Machine-learning estimates for materials that may not exist:

[ML-r2SCAN] orthorhombic La16ZrPbSe7O21 in No. 31, 300 K: heat capacity weighted anharmonic linewidth percent of frequency = 2.4
[ML-r2SCAN+rVV10] triclinic BaAu2PbSeS3 in No. 1, 300 K: heat capacity weighted anharmonic linewidth percent of frequency = 4.1
[ML-r2SCAN+rVV10] monoclinic Si16SeS31 in No. 5, 300 K: heat capacity weighted anharmonic linewidth percent of frequency = 1.4
[ML-r2SCAN+U] rhombohedral VGaBi2B2O10 in No. 146, 300 K: heat capacity weighted anharmonic linewidth percent of frequency = 4.1
[ML-r2SCAN] rhombohedral Gd6WO12 in No. 148, 300 K: heat capacity weighted anharmonic linewidth percent of frequency = 2.6
[ML-r2SCAN] NiRuTeO6 in P42nm, at 300 K: heat capacity weighted anharmonic linewidth percent of frequency = 0.8
[ML-r2SCAN] triclinic LiSiF6 in No. 2, 300 K: heat capacity weighted anharmonic linewidth percent of frequency = 5.2
[ML-r2SCAN+U] orthorhombic CaHf7Co8F46 in No. 65, 300 K: heat capacity weighted anharmonic linewidth percent of frequency = 5.1
[ML-r2SCAN] K2SnF6 in P-3m1, at 300 K: heat capacity weighted anharmonic linewidth percent of frequency = 7.9
[ML-r2SCAN] orthorhombic GaTiSbO6 in No. 43, 300 K: heat capacity weighted anharmonic linewidth percent of frequency = 2.0
[ML-r2SCAN] MgY4Si3O13 in P63, at 300 K: heat capacity weighted anharmonic linewidth percent of frequency = 4.4
[ML-r2SCAN+rVV10] SrCaHgSbAs in Cmc21, at 300 K: heat capacity weighted anharmonic linewidth percent of frequency = 3.8
[ML-r2SCAN] rhombohedral Sn2MnO2Cl in No. 166, 300 K: heat capacity weighted anharmonic linewidth percent of frequency = 4.6
[ML-r2SCAN+rVV10] orthorhombic Rb2SnBr4 in No. 65, 300 K: heat capacity weighted anharmonic linewidth percent of frequency = 7.6
[ML-r2SCAN+U] rhombohedral Mn2FeVO6 in No. 146, 300 K: heat capacity weighted anharmonic linewidth percent of frequency = 3.3
[ML-r2SCAN] monoclinic Y4Zr3O12 in No. 5, 300 K: heat capacity weighted anharmonic linewidth percent of frequency = 2.4
[ML-r2SCAN] tetragonal AgCd2AlTe4 in No. 121, 300 K: heat capacity weighted anharmonic linewidth percent of frequency = 2.7
[ML-r2SCAN+U] monoclinic Na3TaO4 (sodium orthotantalate) in No. 13, 300 K: heat capacity weighted anharmonic linewidth percent of frequency = 3.1
[ML-r2SCAN+U] tetragonal BiCrWO6 in No. 102, 300 K: heat capacity weighted anharmonic linewidth percent of frequency = 3.2
[ML-r2SCAN] monoclinic Y2Cu2PdS5 in No. 12, 300 K: heat capacity weighted anharmonic linewidth percent of frequency = 5.2
[ML-r2SCAN] tetragonal Ca2OClF in No. 119, 300 K: heat capacity weighted anharmonic linewidth percent of frequency = 2.6
[ML-r2SCAN+rVV10] tetragonal Na2NiSi2Se6 in No. 140, 300 K: heat capacity weighted anharmonic linewidth percent of frequency = 5.3
[ML-r2SCAN+U] monoclinic Cs2NpBr4F2 in No. 12, 300 K: heat capacity weighted anharmonic linewidth percent of frequency = 6.6
[ML-r2SCAN+rVV10] orthorhombic Mg2InTlS5 in No. 36, 300 K: heat capacity weighted anharmonic linewidth percent of frequency = 4.0
[ML-r2SCAN] hexagonal Ga2GeO5 in No. 175, 300 K: heat capacity weighted anharmonic linewidth percent of frequency = 2.3
[ML-r2SCAN+rVV10] Cu2CdSnTe2S2 in C2, at 300 K: heat capacity weighted anharmonic linewidth percent of frequency = 2.5
[ML-r2SCAN] MgAl9InO16 in R-3c, at 300 K: heat capacity weighted anharmonic linewidth percent of frequency = 0.9
[ML-r2SCAN+U] trigonal LaNbZrO6 in No. 163, 300 K: heat capacity weighted anharmonic linewidth percent of frequency = 3.6
[ML-r2SCAN] CaSn2O5 in P-1, at 300 K: heat capacity weighted anharmonic linewidth percent of frequency = 3.1
[ML-r2SCAN] ThCaAsN in P4/nmm, at 300 K: heat capacity weighted anharmonic linewidth percent of frequency = 1.7
[ML-r2SCAN] Rb2Ti6O13 in C2/m, at 300 K: heat capacity weighted anharmonic linewidth percent of frequency = 2.7
[ML-r2SCAN] trigonal CuNbSbO6 in No. 163, 300 K: heat capacity weighted anharmonic linewidth percent of frequency = 3.2